# Estimates from a network trained on simulations for materials that may not exist (not calculations)

At the ML-r2SCAN+rVV10 level, the (015) surface of FeCe2As3 [Immm] shows an E_vac − EF of 3.82 eV.
According to ML-r2SCAN, quasi-harmonic to first order, ZrIrC [P4/mmm] has a r²SCAN orientation-averaged coefficient of linear thermal expansion at room temperature of 6.5 ppm/K.
According to ML-HSE06, KLiBaH4 [Cmcm] has a predicted energy gap of 3.66 eV.
According to ML-r2SCAN, Sr3C12O2 [C2/m] has a shear modulus G of 69 GPa.